Predictions of a model fitted to DFT for real and hypothetical materials (not simulated directly)

AlY2ScSb4 (Pm) by ML-hybrid DFT (HSE06) -> predicted band gap 0.00 eV
Ge4Se3S (R3m) by ML-hybrid DFT (HSE06) -> predicted band gap 0.46 eV
K2InAlSn4 (Cc) by ML-hybrid DFT (HSE06) -> predicted band gap 0.80 eV
Ac24Al7RhO48 (Cm) by ML-hybrid DFT (HSE06) -> predicted band gap 2.74 eV
MgSi18Ge18W17 (P-42m) by ML-hybrid DFT (HSE06) -> predicted band gap 0.00 eV
CaY2F8 (Fmm2) by ML-hybrid DFT (HSE06) -> predicted band gap 9.48 eV
NdHoLa2O6 (Pmn2_1) by ML-DD-RSH-CAM (remark: 4f levels left out) -> predicted band gap 7.02 eV
Fr2RbZrSF5 (P21212) by ML-hybrid DFT (HSE06) -> predicted band gap 4.79 eV
MnNb3Cu3Sb2Te9 (Pmc2_1) by ML-DD-r²SCANH with spin-orbit coupling -> predicted band gap 0.57 eV
BeGaBSe4 (P-1) by ML-DD-RSH-CAM with spin-orbit coupling -> predicted band gap 2.99 eV
C2H6K3O8P (P-1) by ML-hybrid DFT (HSE06) -> predicted band gap 6.76 eV
Si9Cu7FO (P-1) by ML-hybrid DFT (HSE06) -> predicted band gap 0.05 eV
Yb11GaSe8S4 (P1) by ML-HSEsol -> predicted band gap 1.19 eV
AgNaFeSi4O10 (P-1) by ML-hybrid DFT (HSE06) -> predicted band gap 3.09 eV
SnSb4Se7 (I-42d) by ML-hybrid DFT (HSE06) -> predicted band gap 0.63 eV
ZnPtSn (P21/m) by ML-hybrid DFT (HSE06) -> predicted band gap 0.00 eV
Cu2Si2O5 (P2_1/c) by ML-hybrid DFT (HSE06) -> predicted band gap 3.26 eV
CuGeHg3As3 (Pmn2_1) by ML-hybrid DFT (HSE06) -> predicted band gap 0.04 eV
RbBS3 (P2_1/c) by ML-evGW0 -> predicted band gap 4.75 eV
ZnGeSiO5 (Pcca) by ML-hybrid DFT (HSE06) -> predicted band gap 4.97 eV
SnSb2Se5 (P1) by ML-hybrid DFT (HSE06) -> predicted band gap 1.70 eV
TiSn2Se4 (Pbam) by ML-hybrid DFT (HSE06) -> predicted band gap 0.56 eV
AgCaGaS3 (Cm) by an ML model of an optimally tuned hybrid with spin-orbit coupling -> predicted band gap 2.51 eV
Cs3Ra8P8H7 (Pnma) by ML-hybrid DFT (HSE06) -> predicted band gap 1.63 eV
Na6BrCl5 (C2/m) by ML-hybrid DFT (HSE06) -> predicted band gap 6.31 eV
Hf2In5 (P4/mbm) by ML-hybrid DFT (HSE06) -> predicted band gap 0.00 eV
Mn2SiHg2H8Br4 (P-42_1c) by ML-hybrid DFT (HSE06) -> predicted band gap 2.83 eV
ZrFeSnBiO6 (P1) by ML-hybrid DFT (HSE06) -> predicted band gap 2.42 eV
La6Bi2SbTe3 (C2/m) by ML-hybrid DFT (HSE06) -> predicted band gap 0.00 eV
Sc31GaO32(O2)16 (Cm) by ML-hybrid DFT (HSE06) -> predicted band gap 5.31 eV
As4Se5 (Pna2_1) by ML-HSE06+D3 -> predicted band gap 1.98 eV
SrSm2S4 (Pnma) by ML-hybrid DFT (HSE06) (remark: 4f levels left out) -> predicted band gap 2.57 eV